ML-r²SCAN+rVV10 with HSE06 band edges predicts that W vacancy in WSbAsSe2 in P312 (remark: further charges may be stable) has an acceptor ionization energy (0/-) of 0.43 eV. ML-HSE06 gives Nb on Mo's site in CaMoO4 in I41/a (remark: further charges may be stable) an acceptor ionization energy (0/-) of 1.32 eV. ML-HSE06 gives C on Se's site in Cd4Te3Se in P-43m (remark: further charges may be stable) an acceptor ionization energy (0/-) of 0.59 eV. ML-HSE06 gives a N vacancy defect in monoclinic C18H6F6N2O4 in P2_1/c (remark: further charges may be stable) an acceptor ionization energy (0/-) of 2.67 eV.